Surrogate-model predictions for known or invented materials (not simulated directly)

compound  symmetry  method  daylight transmission at 10 nm thickness [%]
In<sub>2</sub>SiBi<sub>4</sub>Pd<sub>3</sub>  P4/nmm, No. 129  ML-r²SCAN+rVV10  17.3
MgZrFeNi  F-43m, No. 216  ML-r²SCAN  28.1
C<sub>2</sub>Ga<sub>5</sub>  P-4m2, No. 115  ML-r²SCAN  30.9
Ba3Pd2Bi3  Cmcm  ML-r²SCAN+rVV10  35.2
YGa2O4  Cmcm  ML-r²SCAN  83.9
La<sub>2</sub>Al<sub>3</sub>  Fdd2, No. 43  ML-r²SCAN  20.9
Y3Pd2HfZn3  P-62m  ML-r²SCAN  29.2
SrIrGa<sub>4</sub>  Pmma, No. 51  ML-r²SCAN  16.5
Ca<sub>2</sub>Y<sub>3</sub>Sc<sub>5</sub>N<sub>5</sub>  Pnma, No. 62  ML-r²SCAN  58.0
SrScRuSi<sub>2</sub>  I-4m2, No. 119  ML-r²SCAN  27.5
Rh<sub>6</sub>IrIn  R-3m, No. 166  ML-r²SCAN  12.7
SrOs<sub>2</sub>Sb<sub>2</sub>  I4/mmm, No. 139  ML-r²SCAN  33.3
Ti3AgC2  P63/mmc  ML-r²SCAN  31.5
TiMnIr<sub>2</sub>Rh<sub>2</sub>Al<sub>2</sub>  P-4m2, No. 115  ML-r²SCAN  19.4
Ca3CrN3  P63/m  ML-r²SCAN  61.6
Zr<sub>2</sub>Si  P-62m, No. 189  ML-r²SCAN  26.0
Ti4Ru2SbTe  P-6m2  ML-r²SCAN  17.5
LuNiRhCo  Pmmm, No. 47  ML-r²SCAN  18.5
Rh<sub>4</sub>B<sub>3</sub>  R-3m, No. 166  ML-r²SCAN  28.5
Hf<sub>2</sub>P<sub>3</sub>Fe<sub>4</sub>  P6<sub>3</sub>/mmc, No. 194  ML-r²SCAN  24.7
Nb<sub>4</sub>Mn<sub>3</sub>Be<sub>6</sub>  R-3m, No. 166  ML-r²SCAN  19.6
Mn<sub>6</sub>AuBi<sub>2</sub>  P-62m, No. 189  ML-r²SCAN  25.8
ScIn<sub>5</sub>Al<sub>2</sub>  P4/mmm, No. 123  ML-r²SCAN  13.7
Zn<sub>2</sub>AgIr<sub>6</sub>Rh<sub>6</sub>  P-3m1, No. 164  ML-r²SCAN  12.6